Surrogate-model predictions

ML-estimated r2SCAN+rVV10 predicts that I4/mmm MoSi2(110) on P-3m1 AgScSe2(10-10) (remark: this method failed a lab check: work of separation) has a work of separation of 1.5 J/m².

ML-estimated r2SCAN+rVV10 predicts that cubic BaNbO₃(100)/fcc Au(111) has a work of separation of 1.8 J/m².